Estimates from a network trained on simulations for known or invented materials (not simulated directly).

crystal; space group; functional; estimated derivative of the smallest direct gap with respect to ln V [eV]
Sr3Se2Br2; R-3m, No. 166; ML-r2SCAN+rVV10; 1.37
Pb6MoO6(PO3)2; Cmcm, No. 63; ML-r2SCAN+rVV10; 3.49
C16H14IP3O2; P1, No. 1; ML-r2SCAN+rVV10; 0.65
Mg2Ta4In2O15; Pn-3m, No. 224; ML-r²SCAN; -3.95
Ra2RuO5; I4mm, No. 107; ML-r²SCAN; 0.48
Cs3KAu2Sb2; Pm; ML-r2SCAN+rVV10; 0.29
Sr6Co6Sn3TeO24; Cmc21; ML-r2SCAN+U; 0.45
Co8H24IrPt3; Pmm2, No. 25; ML-r2SCAN+U; 1.21
Zn2S(SeS4); C2/c; ML-r²SCAN; 0.61
Ba3Sc2F12; P4/mbm; ML-r²SCAN; -1.64
Sb2Si3O9; P63/m, No. 176; ML-r2SCAN+rVV10; 1.47
C12H11ClN2O3; P21, No. 4; ML-r2SCAN+rVV10; 0.99